Estimates from a network trained on simulations for known or invented materials.

| compound | space group | case | method | remark | result |
|---|---|---|---|---|---|
| NiPd2Pt3 | P63/mmc | - | ML-r²SCAN | - | plasma frequency 5.64 eV |
| In(101) on HfGeO4(001) (scheelite structure) | - | - | ML-r2SCAN+rVV10 | this method failed a lab check | work of separation 0.46 J/m² |
| Sc3RuC4 in contact with InAlP2 (001) | - | - | ML-r²SCAN | - | interface energy -0.47 J/m² |
| Rb2TeSe2 | Cmc2_1 | - | ML-HSE06 | - | electronic permittivity 5.83 |
| YCuTe2 | P3m1 | substitutional Cr impurity at the Cu site, Δμ at the growth limit of lowest defect ΔH_f | ML-r2SCAN+rVV10 with HSE06 band edges | further charges may be stable | formation energy with Fermi level in mid gap 1.11 eV |
| vaterite calcium carbonate (C2 model) | - | (100) face | ML-r²SCAN | - | surface energy 0.55 J/m² |
| monolayer germanium monosulfide in contact with nickel (100) | - | - | ML-r2SCAN+rVV10 with HSE06 band edges | this method failed a lab check | electron barrier 0.88 eV |
| TiRh3 in contact with silicon (111) | - | - | ML-r2SCAN with HSE06 band edges | this method failed a lab check | electron barrier 0.62 eV |
| NaCa2N | R3m | - | ML-PBEsol | - | shear modulus 10.7 GPa |
| In0.125Ga0.875As0.375Sb0.625/In0.875Al0.125P on GaSb(110) | - | - | ML-HSE06+SOC | this method failed a lab check | electron barrier from the first layer into the second -0.04 eV |
| Rh2Au | P-3m1 | (0001) surface | ML-r²SCAN | - | surface energy 1.11 J/m² |
| P63/mmc Ti2AlN(0001) on Pbcn BiVO4(010) | - | - | ML-r2SCAN+rVV10 | this method failed a lab check | work of separation 3.71 J/m² |